A fitted model's guesses:

Mg3TaPt4 (P4/mmm, #123) was studied in ML-r2SCAN meta-GGA, where its B_0 equals 158 GPa.
Within ML-r2SCAN meta-GGA, Ca3Ta2O8 (Cmm2, #35) is found to have a B_0 of 107 GPa.
Within ML-r2SCAN meta-GGA, Sc2Ti3In2N3 (P63/mmc, #194) is found to have a B_0 of 148 GPa.
MgZnH2Cl2 (I4/m, #87) was studied in ML-r²SCAN+U, where its B_0 equals 15.4 GPa.
La8Mg2Zn (C2/m, #12) was studied in ML-r2SCAN meta-GGA, where its B_0 equals 29.4 GPa.
Within ML-r2SCAN meta-GGA, Hf8Nb4GaBi3 (P-3m1, #164) is found to have a B_0 of 124 GPa.
BaPd3AsP (R-3m, #166) was studied in ML-r2SCAN meta-GGA, where its B_0 equals 90 GPa.
Within ML-DFT-LDA, Ni4Pd5Zn (P4/mmm, #123) is found to have a B_0 of 218 GPa.